Estimates, from a fitted model

For each compound: ML-estimated Debye temperature Θ_D [K]; ML-estimated bulk modulus B [GPa]; ML-estimated enthalpy of formation [eV/atom]; ML-estimated thermal conductivity λ [W/(m K)]; ML-estimated atomic volume [Å³]
CdSb4Al4Se: 260 56 -0.37 5.6 29
Cu3Sb0.5Sn0.5S4: 290 70 -0.35 2.07 19.5
Ca0.8Sc0.2Ni0.68Sn3.13 (Cmmm, no. 65): 250 63 -0.47 15.6 23
Pd4Ga4Eu3: 210 76 -0.83 15.1 21
SYFe: 360 101 -1.27 3.37 17.6
Nd0.8Ho0.2 (R-3m, no. 166): 160 35.3 -0.06 9.6 33
Al3Sc0.44Hf0.56: 510 96 -0.45 54 17.3
CeNi2P1.2Ge0.8: 350 119 -0.95 6.3 15.7
Sr2YSc0.3Mn2.7O6.85: 440 121 -2.89 2.37 13.3
LaBiTeSO: 200 53 -1.76 1.16 25
YPt4B4: 280 216 -0.52 15.6 12.8
Bi7Mg3: 130 37.1 -0.15 10.8 30
InK3P2: 230 22.5 -0.52 1.52 32
As2CeNi: 290 91 -0.99 7.3 19.4
Bi2Tb: 160 58 -0.71 13.6 29
Ga2Ta: 330 130 -0.21 13.6 17.0
Mn3Ga2Si3: 470 114 -0.26 8.6 13.8
ErV5SiNiRh: 390 160 -0.44 7.9 14.7
CeSiTe3: 170 34.7 -0.97 0.87 32
Nb1.64Ru0.36: 350 204 -0.17 52 17.1
Zr0.1Pt0.9: 260 258 -0.43 37.5 15.5
Dy3P4Pt3: 260 145 -1.31 8.9 17.8
Co1.83Mn0.17B: 560 234 -0.28 16.1 9.1
Pt5Mg: 270 217 -0.33 37.0 15.6